Estimated by a model fitted to DFT

ML-estimated HSE06 hybrid DFT run on quartz (O2Si) (space group P3221), Mg–C defect pair (Mg(Si)–C(i)) finished: complex binding energy (isolated defects minus complex) for EF at midgap = 2.92 eV
ML-HSE06 hybrid DFT run on HfO4Zr (space group Pc), Co–O defect pair (Co(i)–O(i)), alloy with ordered site occupancy finished: complex binding energy (isolated defects minus complex) for Co(i)^{0} + O(i)^{2-} -> (Co(i)–O(i))^{2-} = 0.44 eV
estimated HSE06 hybrid DFT run on 3C-SiC (space group F-43m), Be on Si's site next to Se on Si's site finished: complex binding energy (isolated defects minus complex) for Be(Si)^{-} + Se(Si)^{2+} -> (Be(Si)–Se(Si))^{+} = 1.15 eV
estimated HSE06 hybrid DFT run on 2H-MoS2 (space group P63/mmc), P on S's site next to Sb on Mo's site finished: complex binding energy (isolated defects minus complex) for neutral defects = 0.15 eV
ML-predicted HSE06 hybrid DFT run on wurtzite GaN (space group P63mc), As on Ga's site next to interstitial H finished: complex binding energy (isolated defects minus complex) for As(Ga)^{0} + H(i)^{+} -> (As(Ga)–H(i))^{+} = 1.49 eV
surrogate HSE06 hybrid DFT run on AlN, As–Cl defect pair (As(N)–Cl(i)) finished: complex binding energy (isolated defects minus complex) for EF at the VBM = -0.41 eV
surrogate HSE06 hybrid DFT run on β-Ga2O3, In–Na defect pair (In(Ga)–Na(Ga)) finished: complex binding energy (isolated defects minus complex) for EF at the CBM = -0.01 eV
ML-estimated HSE06 hybrid DFT run on rutile GeO2 (space group P42/mnm), C–H defect pair (C(O)–H(i)) finished: complex binding energy (isolated defects minus complex) for C(O)^{0} + H(i)^{+} -> (C(O)–H(i))^{+} = 0.71 eV
surrogate HSE06 hybrid DFT run on α-OSn, Cl–F defect pair (Cl(O)–F(i)) finished: complex binding energy (isolated defects minus complex) for EF at the CBM = 0.53 eV
ML-HSE06 hybrid DFT run on m-HfO2, Lu–P defect pair (Lu(Hf)–P(Hf)) finished: complex binding energy (isolated defects minus complex) for Lu(Hf)^{+} + P(Hf)^{+} -> (Lu(Hf)–P(Hf))^{2+} = 0.63 eV
surrogate HSE06 hybrid DFT run on m-O2Zr, C–P defect pair (C(Zr)–P(Zr)) finished: complex binding energy (isolated defects minus complex) for C(Zr)^{+} + P(Zr)^{2+} -> (C(Zr)–P(Zr))^{3+} = 1.1 eV
ML-HSE06 hybrid DFT run on bixbyite In2O3 (space group Ia-3), P on In's site next to Sn on In's site finished: complex binding energy (isolated defects minus complex) for P(In)^{2+} + Sn(In)^{+} -> (P(In)–Sn(In))^{3+} = -0.4 eV
estimated HSE06 hybrid DFT run on zinc-blende GaAs (space group F-43m), Cu on Ga's site next to Mg on Ga's site finished: complex binding energy (isolated defects minus complex) for EF at the CBM = -0.55 eV
estimated HSE06 hybrid DFT run on zinc-blende GeSi (space group F-43m), Cr–H defect pair (Cr(i)–H(i)), alloy with ordered site occupancy finished: complex binding energy (isolated defects minus complex) for EF at the CBM = 0.84 eV
ML-estimated HSE06 hybrid DFT run on bromellite (BeO), B–Ga defect pair (B(Be)–Ga(Be)) finished: complex binding energy (isolated defects minus complex) for neutral defects = 2.93 eV
ML-estimated HSE06 hybrid DFT run on alpha-Al2O3, Li–Sn defect pair (Li(Al)–Sn(Al)) finished: complex binding energy (isolated defects minus complex) for EF at the VBM = -0.23 eV
ML-estimated HSE06 hybrid DFT run on N2OSi2 (space group Cmc21), Nb–Nb defect pair (Nb(Si)–Nb(Si)) finished: complex binding energy (isolated defects minus complex) for EF at the CBM = 0 eV
ML-estimated HSE06 hybrid DFT run on Si, Ge–Ni defect pair (Ge(Si)–Ni(i)) finished: complex binding energy (isolated defects minus complex) for Ge(Si)^{0} + Ni(i)^{0} -> (Ge(Si)–Ni(i))^{0} = -0.07 eV
ML-predicted HSE06 hybrid DFT run on tetragonal O3SrTi, Fe–Mg defect pair (Fe(Ti)–Mg(Sr)) finished: complex binding energy (isolated defects minus complex) for Fermi level at the host's own trapped hole's level = 0.19 eV
ML-predicted HSE06 hybrid DFT run on zinc-blende AlAs (space group F-43m), Cd on Al's site next to Ga on Al's site finished: complex binding energy (isolated defects minus complex) for Cd(Al)^{-} + Ga(Al)^{0} -> (Cd(Al)–Ga(Al))^{-} = 0 eV
estimated HSE06 hybrid DFT run on anatase O2Ti (space group I41/amd), Y–Cu defect pair (Y(Ti)–Cu(i)) finished: complex binding energy (isolated defects minus complex) for Y(Ti)^{-} + Cu(i)^{+} -> (Y(Ti)–Cu(i))^{0} = 0.11 eV
ML-HSE06 hybrid DFT run on GaP, Nb–Be defect pair (Nb(Ga)–Be(i)) finished: complex binding energy (isolated defects minus complex) for Nb(Ga)^{-} + Be(i)^{0} -> (Nb(Ga)–Be(i))^{-} = 0.68 eV
ML-HSE06 hybrid DFT run on HfSiO4 (space group I41/amd), B on Si's site next to In on Hf's site finished: complex binding energy (isolated defects minus complex) for B(Si)^{+} + In(Hf)^{-} -> (B(Si)–In(Hf))^{0} = 1.01 eV
estimated HSE06 hybrid DFT run on CuAu-I ordered As2GaIn, Ag–H defect pair (Ag(In)–H(i)), alloy with ordered site occupancy finished: complex binding energy (isolated defects minus complex) for Ag(In)^{2-} + H(i)^{+} -> (Ag(In)–H(i))^{-} = 1.08 eV
ML-estimated HSE06 hybrid DFT run on C (space group Fd-3m), Sn–Co defect pair (Sn(C)–Co(i)) finished: complex binding energy (isolated defects minus complex) for Sn(C)^{0} + Co(i)^{0} -> (Sn(C)–Co(i))^{0} = 0.3 eV
estimated HSE06 hybrid DFT run on OZn, Fe–N defect pair (Fe(Zn)–N(i)) finished: complex binding energy (isolated defects minus complex) for EF at midgap = 0.72 eV
estimated HSE06 hybrid DFT run on ceria (CeO2) (space group Fm-3m), B on Ce's site next to interstitial K finished: complex binding energy (isolated defects minus complex) for B(Ce)^{0} + K(i)^{+} -> (B(Ce)–K(i))^{+} = 0.97 eV
surrogate HSE06 hybrid DFT run on diamond-cubic Ge (space group Fd-3m), Al on Ge's site next to Zn on Ge's site finished: complex binding energy (isolated defects minus complex) for Al(Ge)^{-} + Zn(Ge)^{2-} -> (Al(Ge)–Zn(Ge))^{3-} = -0.93 eV